{"compound": "As(01-12)–single-layer GaTe interface", "method": "ML-r2SCAN+rVV10", "work per unit area to rigidly separate the interface [J m-2]": 0.28}
{"compound": "monolayer α-In2Se3 (tetrahedral In down) on TaSe2", "method": "ML-r2SCAN+rVV10", "work per unit area to rigidly separate the interface [J m-2]": 0.24}
{"compound": "AuAl2(111)–single-layer α-In2Se3 (octahedral In down) interface", "method": "ML-r2SCAN+rVV10", "work per unit area to rigidly separate the interface [J m-2]": 1.39}
{"compound": "Cr(110)–single-layer ZrNCl interface", "method": "ML-r2SCAN+rVV10", "work per unit area to rigidly separate the interface [J m-2]": 0.88}
{"compound": "In(101)–single-layer WSi2N4 interface", "method": "ML-r2SCAN+rVV10", "work per unit area to rigidly separate the interface [J m-2]": 0.32}
{"compound": "monolayer phosphorene on NiAl(110)", "method": "ML-r2SCAN+rVV10", "work per unit area to rigidly separate the interface [J m-2]": 1.47}
{"compound": "Pt(100)–single-layer PdS2 interface", "method": "ML-r2SCAN+rVV10", "work per unit area to rigidly separate the interface [J m-2]": 1.92}
{"compound": "Ir(111)–single-layer GaSe interface", "method": "ML-r2SCAN+rVV10", "work per unit area to rigidly separate the interface [J m-2]": 0.88}
{"compound": "Ir(111)–single-layer PbI2 interface", "method": "ML-r2SCAN+rVV10", "work per unit area to rigidly separate the interface [J m-2]": 0.45}
{"compound": "TiC(100)–single-layer GaSe interface", "method": "ML-r2SCAN+rVV10", "work per unit area to rigidly separate the interface [J m-2]": 0.40}
{"compound": "AuAl2(111)–single-layer PtS2 interface", "method": "ML-r2SCAN+rVV10", "work per unit area to rigidly separate the interface [J m-2]": 1.14}
{"compound": "Bi(01-12)–single-layer HfSe2 interface", "method": "ML-r2SCAN+rVV10", "work per unit area to rigidly separate the interface [J m-2]": 0.34}
{"compound": "TaC(100)–single-layer PbI2 interface", "method": "ML-r2SCAN+rVV10", "work per unit area to rigidly separate the interface [J m-2]": 0.36}
{"compound": "Td-WTe2–single-layer ZrSe3 interface", "method": "ML-r2SCAN+rVV10", "work per unit area to rigidly separate the interface [J m-2]": 0.29}
{"compound": "NbS2–single-layer MoSe2 interface", "method": "ML-r2SCAN+rVV10", "work per unit area to rigidly separate the interface [J m-2]": 0.36}
{"compound": "Os(10-10)–single-layer SnO interface", "method": "ML-r2SCAN+rVV10", "work per unit area to rigidly separate the interface [J m-2]": 2.38}
{"compound": "Ir(111)–single-layer PtS2 interface", "method": "ML-r2SCAN+rVV10", "work per unit area to rigidly separate the interface [J m-2]": 1.78}
{"compound": "Hf(0001)–single-layer PdSe2 interface", "method": "ML-r2SCAN+rVV10", "work per unit area to rigidly separate the interface [J m-2]": 5.46}
{"compound": "monolayer BiOI on Y(0001)", "method": "ML-r2SCAN+rVV10", "work per unit area to rigidly separate the interface [J m-2]": 1.30}
{"compound": "Pt(111)–single-layer PdS2 interface", "method": "ML-r2SCAN+rVV10", "work per unit area to rigidly separate the interface [J m-2]": 1.49}
{"compound": "Mg(10-10)–single-layer MoSSe (Se side down) interface", "method": "ML-r2SCAN+rVV10", "work per unit area to rigidly separate the interface [J m-2]": 0.53}
{"compound": "monolayer GaS on VTe2", "method": "ML-r2SCAN+rVV10", "work per unit area to rigidly separate the interface [J m-2]": 0.25}
{"compound": "Nb2CS2–single-layer PtTe2 interface", "method": "ML-r2SCAN+rVV10", "work per unit area to rigidly separate the interface [J m-2]": 0.36}
{"compound": "MoSi2(110)–single-layer ZrSe3 interface", "method": "ML-r2SCAN+rVV10", "work per unit area to rigidly separate the interface [J m-2]": 1.48}